Estimates for ideal, clean interfaces

estimated r²SCAN+rVV10 predicts that Ti5Si4 (001)/NbAs (001) has a work per unit area to separate the interface into two free surfaces of 4.37 J/m².
estimated r²SCAN+rVV10 predicts that MgSc2S4 (110)/ZnGeP2 (110) has a work per unit area to separate the interface into two free surfaces of 0.75 J/m².
estimated r²SCAN+rVV10 gives SrN6 (001)/BiInO3 (110) a work per unit area to separate the interface into two free surfaces of 0.49 J/m².
estimated r²SCAN+rVV10 gives PdCoO2 (01-15)/Zr3O (0001) a work per unit area to separate the interface into two free surfaces of 4.79 J/m².
estimated r²SCAN+rVV10 gives the W (110)/MnP-type NiGe (111) interface (remark: this method has passed no lab check, and failed one on pairs that react) a reversible work per unit area to separate the interface into two free surfaces of 4.18 J/m².
estimated r²SCAN+rVV10 predicts that LaRu2 (111)/LaMg (100) has a work per unit area to separate the interface into two free surfaces of 2.58 J/m².
estimated r²SCAN+rVV10 predicts that PrB6 (111)/ZrTe3 (001) has a work per unit area to separate the interface into two free surfaces of 0.54 J/m².
estimated r²SCAN+rVV10 gives Zr3Ge (100)/SrO (100) (remark: this method failed a lab check: work of separation) a work per unit area to separate the interface into two free surfaces of 1.38 J/m².
estimated r²SCAN+rVV10 predicts that PtIn2 (111)/AlAs (110) (remark: this method failed a lab check: work of separation) has a work per unit area to separate the interface into two free surfaces of 0.97 J/m².
estimated r²SCAN+rVV10 predicts that I4/mmm In(110) on Fm-3m GeTe(100) (remark: this method failed a lab check: work of separation) has a work per unit area to separate the interface into two free surfaces of 0.62 J/m².
estimated r²SCAN+rVV10 predicts that PdCoO2 (0001)/ZnSnF6 (01-12) (remark: this method failed a lab check: work of separation) has a work per unit area to separate the interface into two free surfaces of 1 J/m².
estimated r²SCAN+rVV10 gives WSi2 (001)/Ta3B2 (100) a work per unit area to separate the interface into two free surfaces of 4.95 J/m².
estimated r²SCAN+rVV10 gives ThSe (100)/Y2Ge2O7 (001) (remark: this method failed a lab check: work of separation) a work per unit area to separate the interface into two free surfaces of 1.68 J/m².
estimated r²SCAN+rVV10 gives P3121 Te(10-10) on C2/m BaBiO3(010) a work per unit area to separate the interface into two free surfaces of 0.7 J/m².
estimated r²SCAN+rVV10 predicts that Tm (10-10)/ferroelectric orthorhombic ZrO2 (100) (remark: this method failed a lab check: work of separation) has a work per unit area to separate the interface into two free surfaces of 2.29 J/m².
estimated r²SCAN+rVV10 gives FeRh (100)/Ba2MgWO6 (100) (remark: this method failed a lab check: work of separation) a work per unit area to separate the interface into two free surfaces of 3.7 J/m².
estimated r²SCAN+rVV10 gives Nb5Te4 (110)/TiAl3 (001) a work per unit area to separate the interface into two free surfaces of 1.76 J/m².
estimated r²SCAN+rVV10 gives Fd-3m Pd13Te3(100) on Pm-3m YPt3(100) a work per unit area to separate the interface into two free surfaces of 3.17 J/m².
estimated r²SCAN+rVV10 gives Bi (0001)/Mo2C (010) a work per unit area to separate the interface into two free surfaces of 1.65 J/m².
estimated r²SCAN+rVV10 gives CuTe (001)/Cu2ZnGeSe4 (101) (remark: this method failed a lab check: work of separation) a work per unit area to separate the interface into two free surfaces of 0.23 J/m².
estimated r²SCAN+rVV10 predicts that Pmn21 Ag3AsS4(010) on R-3m Bi2Te2Se(0001) has a work per unit area to separate the interface into two free surfaces of 0.29 J/m².
estimated r²SCAN+rVV10 gives P6/mmm Li3N(10-10) on P42/nmc HfO2(101) a work per unit area to separate the interface into two free surfaces of 0.83 J/m².
estimated r²SCAN+rVV10 predicts that NiSi2 (110)/YbHg (110) has a work per unit area to separate the interface into two free surfaces of 2.42 J/m².
estimated r²SCAN+rVV10 predicts that the Ag (111)/W5Si3-type W5Si3 (101) interface (remark: this method has passed no lab check, and failed one on pairs that react) has a reversible work per unit area to separate the interface into two free surfaces of 2.54 J/m².
estimated r²SCAN+rVV10 gives Ta2Se (001)/ZrTe (10-10) a work per unit area to separate the interface into two free surfaces of 0.35 J/m².
estimated r²SCAN+rVV10 predicts that CaP (10-10)/BaSiN2 (010) has a work per unit area to separate the interface into two free surfaces of 1.23 J/m².
estimated r²SCAN+rVV10 predicts that TlBr (110)/rhombohedral CuAlO2 (01-12) has a work per unit area to separate the interface into two free surfaces of 0.52 J/m².
estimated r²SCAN+rVV10 gives HfRu (110)/Ti5Se4 (110) a work per unit area to separate the interface into two free surfaces of 2.04 J/m².
estimated r²SCAN+rVV10 gives TaS2 (0001)/RbCl (100) (remark: this method failed a lab check: work of separation) a work per unit area to separate the interface into two free surfaces of 0.25 J/m².
estimated r²SCAN+rVV10 gives Sr(001) on NiSi2(110) (fluorite structure) (remark: this method has passed no lab check, and failed one on pairs that react) a reversible work per unit area to separate the interface into two free surfaces of 1.94 J/m².
estimated r²SCAN+rVV10 gives WTe2 (001)/In (101) a work per unit area to separate the interface into two free surfaces of 0.44 J/m².
estimated r²SCAN+rVV10 predicts that YSb (100)/IrGe4 (10-11) has a work per unit area to separate the interface into two free surfaces of 1.45 J/m².